Surrogate-model predictions

| compound | space group | system | functional | result |
|---|---|---|---|---|
| zinc-blende GaAs | - | nearest-neighbour pair of substitutional As on the Ga site and the Na_Ga substitutional defect | estimated HSE06 | binding energy of the 0 complex 1.31 eV |
| wurtzite GaN | - | nearest-neighbour configuration of the Ti_Ga substitutional defect and a single Be interstitial | ML-predicted HSE06 | binding energy associated with Ti_Ga(0) + Be_i(+2) → Ti_Ga–Be_i(+2) 0.36 eV |
| zinc-blende AlAs | - | Ag on Al's site next to Nb on Al's site | ML-HSE06 | binding energy (positive if they attract) (between neutral defects) 1.57 eV |
| InGaZnO4 | P2/m | nearest-neighbour configuration of the Y-on-Zn substitution and Sb occupying one Zn site, an ordered alloy | surrogate HSE06 | binding energy with the Fermi level at the conduction band's bottom -0.17 eV |